Rough figures, taken from calculations and perturbed at random

- 4H-SiC, Ti_Si-F_C associate: approximate DFT-HSE06 E_bind (n-type limit, EF = Ec, energy cost of separating the pair) 2.1 eV
- CuAu-I ordered InGaAs2 (space group P-4m2), Be on Ga's site next to C on As's site, an ordered alloy: approximate DFT-HSE06 E_bind (neutral pair from neutral constituents, energy cost of separating the pair) -0.85 eV
- α-quartz SiO2 (space group P3221), Mg_Si-Hf_Si associate: approximate DFT-HSE06 E_bind (Hf_Si^{0} + Mg_Si^{2-} → (Hf_Si–Mg_Si)^{2-}, energy cost of separating the pair) 0.1 eV
- ZnO, H_i-N_O associate: approximate DFT-HSE06 E_bind (N_O^{-} + H_i^{+} → (N_O–H_i)^{0}, energy cost of separating the pair) 1.43 eV
- α-Al2O3, O_i-Ga_Al associate: approximate DFT-HSE06 (remark: some electrons of Ga_Al–O_i(-4) may be the host's own; Ga_Al–O_i(-4) may not be converged; some electrons of Ga_Al(-2) may be the host's own) E_bind (n-type limit, EF = Ec, energy cost of separating the pair) 0.03 eV
- β-Ga2O3, N_O-In_Ga associate: approximate DFT-HSE06 (remark: In_Ga–N_O(+4) can rearrange into a lower defect; In_Ga–N_O(+4) has rearranged away from the named sites; In_Ga–N_O(+4) may not be converged; the host may rearrange around In_Ga–N_O(+4)) E_bind (In_Ga^{0} + N_O^{4+} → (In_Ga–N_O)^{4+}, energy cost of separating the pair) -1.83 eV
- Si, H_i-Zn_Si associate: approximate DFT-HSE06 E_bind (neutral pair from neutral constituents, energy cost of separating the pair) 1.78 eV
- AlN, Zr_Al-Zr_Al associate: approximate DFT-HSE06 E_bind (neutral pair from neutral constituents, energy cost of separating the pair) 1.22 eV
- CaF2 (space group Fm-3m), Y_Ca-O_F associate: approximate DFT-HSE06 (remark: the host may rearrange around O_F–Y_Ca(-2); the host may rearrange around Y_Ca(-1)) E_bind (O_F^{-} + Y_Ca^{-} → (O_F–Y_Ca)^{2-}, energy cost of separating the pair) -0.16 eV
- GaAs, Ga_As-Cu_Ga associate: approximate DFT-HSE06 (remark: Cu_Ga–Ga_As can rearrange into a lower defect) E_bind (Cu_Ga^{-} + Ga_As^{0} → (Cu_Ga–Ga_As)^{-}, energy cost of separating the pair) 0.75 eV
- GaN, N_i-N_i associate: approximate DFT-HSE06 E_bind (N_i^{0} + N_i^{0} → (N_i–N_i)^{0}, energy cost of separating the pair) 2.21 eV
- 2H-WS2, H_i-H_i associate: approximate DFT-HSE06 E_bind (neutral pair from neutral constituents, energy cost of separating the pair) 2.82 eV
- monoclinic ZrO2, C_O-Al_Zr associate: approximate DFT-HSE06 (remark: the host may rearrange around C_O(+4)) E_bind (Al_Zr^{-} + C_O^{4+} → (Al_Zr–C_O)^{3+}, energy cost of separating the pair) 2.81 eV
- 2H-MoS2 (space group P63/mmc), C on S's site next to Ti on Mo's site: approximate DFT-HSE06 E_bind (C_S^{0} + Ti_Mo^{-} → (C_S–Ti_Mo)^{-}, energy cost of separating the pair) -0.46 eV
- HfZrO4 (space group Pc), Sr on Hf's site next to Ti on Hf's site, an ordered alloy: approximate DFT-HSE06 E_bind (Sr_Hf^{2-} + Ti_Hf^{0} → (Sr_Hf–Ti_Hf)^{2-}, energy cost of separating the pair) 0.13 eV
- InGaZnO4 (space group P2/m), Ga on Zn's site next to a vacancy of Zn, an ordered alloy: approximate DFT-HSE06 E_bind (Ga_Zn^{+} + V_Zn^{2-} → (Ga_Zn–V_Zn)^{-}, energy cost of separating the pair) 0.94 eV
- baddeleyite-type HfO2, S_O-Ba_Hf associate: approximate DFT-HSE06 E_bind (Ba_Hf^{2-} + S_O^{2+} → (Ba_Hf–S_O)^{0}, energy cost of separating the pair) 1.79 eV
- rhombohedral perovskite LaAlO3, Hf_Al-Hf_Al associate: approximate DFT-HSE06 E_bind (EF = Ev + Eg/2, energy cost of separating the pair) 0.66 eV
- wurtzite BeO (space group P63mc), vacancy of O next to interstitial H: approximate DFT-HSE06 E_bind (V_O^{2+} + H_i^{+} → (V_O–H_i)^{3+}, energy cost of separating the pair) -0.99 eV
- bixbyite Sc2O3, H_i-V_Sc associate: approximate DFT-HSE06 E_bind (V_Sc^{3-} + H_i^{-} → (V_Sc–H_i)^{4-}, energy cost of separating the pair) -0.48 eV
- h-BN, Mg_B-C_B associate: approximate DFT-HSE06 E_bind (C_B^{+} + Mg_B^{0} → (C_B–Mg_B)^{+}, energy cost of separating the pair) 1.07 eV
- diamond (C), Si_C-Si_C associate: approximate DFT-HSE06 E_bind (Si_C^{0} + Si_C^{0} + h⁺ → (Si_C–Si_C)^{+}, energy cost of separating the pair) -2.84 eV
- ZrSiO4 (space group I41/amd), F on O's site next to La on Zr's site: approximate DFT-HSE06 (remark: F_O–La_Zr(-2) has rearranged away from the named sites; the host may rearrange around F_O–La_Zr(-2); the host may rearrange around F_O(-1)) E_bind (F_O^{-} + La_Zr^{-} → (F_O–La_Zr)^{2-}, energy cost of separating the pair) 0.02 eV
- diamond-cubic Ge (space group Fd-3m), In on Ge's site next to Si on Ge's site: approximate DFT-HSE06 E_bind (In_Ge^{-} + Si_Ge^{0} → (In_Ge–Si_Ge)^{-}, energy cost of separating the pair) -0.49 eV
- zinc-blende SiGe (space group F-43m), H_i-P_Si associate, ordered mixed crystal: approximate DFT-HSE06 (remark: P_Si(+1) can rearrange into a lower defect) E_bind (neutral pair from neutral constituents, energy cost of separating the pair) 0.82 eV